Predictions of a model fitted to DFT for possibly hypothetical materials (not calculations)

[ML-r2SCAN] Co₅₄Ni₂₂Zr₂₂Ti₂ metallic glass (remark: a learned potential made the glass): density ρ = 8.21 g/cm^3
[ML-r2SCAN+rVV10] amorphous Al55Zn30Ta15 oxide (remark: a learned potential made the glass): density ρ = 4.91 g/cm^3